Calculated results with some random noise added

{"compound": "alpha-Al2O3", "space_group": "R-3c", "system": "Ge on Al's site next to Mg on Al's site", "method": "approximate HSE", "remark": "some electrons of Ge_Al–Mg_Al(-3) may be the host's own; some electrons of Ge_Al–Mg_Al(-4) may be the host's own", "E(3-/4-) - E_VBM [eV]": 8.53}
{"compound": "AlN (aluminum nitride)", "system": "germanium interstitial migration, neutral", "method": "approximate HSE", "migration energy barrier Em parallel to the (0 0 1) plane [eV]": 0.97}
{"compound": "monoclinic ZrO2", "space_group": "P21/c", "system": "Ga on Zr's site next to Si on Zr's site", "method": "approximate HSE", "binding energy Eb ((Ga_Zr-Si_Zr)′ from Ga_Zr′ + Si_Zr×, energy cost of separating the pair) [eV]": 0.46}
{"compound": "GaN (gallium nitride)", "system": "defect pair of cadmium replacing gallium and lithium replacing gallium", "method": "approximate HSE", "remark": "the host may rearrange around Cd_Ga–Li_Ga(+1)", "binding energy Eb ((Cd_Ga-Li_Ga)• from Cd_Ga× + Li_Ga•, energy cost of separating the pair) [eV]": 1.06}
{"compound": "argutite (germanium dioxide)", "system": "defect pair of arsenic replacing germanium and a germanium-site vacancy", "method": "approximate HSE", "remark": "As_Ge–v_Ge can rearrange into a lower defect; v_Ge can rearrange into a lower defect", "binding energy Eb (Fermi energy at mid-gap, energy cost of separating the pair) [eV]": 2.04}
{"compound": "bixbyite In2O3", "space_group": "Ia-3", "system": "Mo on In's site", "method": "approximate HSE", "E_CBM - E(2+/+) [eV]": 0.3}
{"compound": "h-boron nitride", "system": "defect pair of aluminum replacing boron and aluminum replacing boron", "method": "approximate HSE", "binding energy Eb ((Al_B-Al_B)• from Al_B× + Al_B× + h⁺, energy cost of separating the pair) [eV]": 0.57}
{"compound": "cubic C (carbon)", "space_group": "Fd-3m, no. 227", "system": "defect pair of a beryllium substitutional and an oxygen substitutional", "method": "approximate HSE", "binding energy Eb (neutral pair from neutral constituents, energy cost of separating the pair) [eV]": 6.38}
{"compound": "4H-SiC", "space_group": "P63mc", "system": "Be on Si's site next to interstitial O", "method": "approximate HSE", "remark": "Be_Si–O_i can rearrange into a lower defect", "E(-/2-) - E_VBM [eV]": 1.76}
{"compound": "monoclinic hafnium oxide", "space_group": "P2_1/c, no. 14", "system": "defect pair of titanium replacing hafnium and nitrogen in an interstitial position", "method": "approximate HSE", "remark": "Ti_Hf–N_i can rearrange into a lower defect", "E(+/-) - E_VBM [eV]": 2.34}
{"compound": "Si (silicon)", "system": "defect pair of a gold substitutional and an indium substitutional", "method": "approximate HSE", "E(0/-) - E_VBM [eV]": 0.68}
{"compound": "2H-molybdenum disulfide", "system": "carbon replacing sulfur", "method": "approximate HSE", "E(-/2-) - E_VBM [eV]": 1.4}